Surrogate-model predictions for possibly hypothetical materials:

ML-hybrid DFT (HSE06) run on ordered Mg₀.₂₅Cd₀.₇₅TiAsS₄ in Imma finished: predicted band gap = 1.05 eV
ML-hybrid DFT (HSE06) run on CuZnGaTe₃ in Cm finished: predicted band gap = 1.20 eV
ML-hybrid DFT (HSE06) run on Na₂Li₂Sr₂CaSi₂N₆ in P1 finished: predicted band gap = 3.24 eV
ML-GW (G₀W₀@r2SCAN) run on Cu₂V₂O₇ in C2/m finished: predicted band gap = 2.29 eV